Surrogate-model predictions

Zr2Ni(211) covered by CuSe2(010) / estimated r²SCAN+rVV10 / separation work: 4.18 J/m2
Ti3SiC2(0001) covered by Bi(0001) / estimated r²SCAN+rVV10 / separation work: 2.05 J/m2
Cu3Al(001) covered by Ti5Al2C3(0001) / estimated r²SCAN+rVV10 / separation work: 3.99 J/m2
Ta2Si(112) (CuAl2 structure) covered by Ru(0001) / estimated r²SCAN+rVV10 (remark: this method has passed no lab check, and failed one on pairs that react) / ideal work of separation (W_sep): 5.1 J/m2
NdPt2(110) covered by K(100) / estimated r²SCAN+rVV10 / separation work: 1.14 J/m2
K(111) covered by ScGe(010) / estimated r²SCAN+rVV10 / separation work: 0.6 J/m2
IrSi(011) covered by Ni(100) / estimated r²SCAN+rVV10 / separation work: 3.71 J/m2
Ni3Si(111) covered by TaN(11-20) (P-6m2) / estimated r²SCAN+rVV10 / separation work: 3.87 J/m2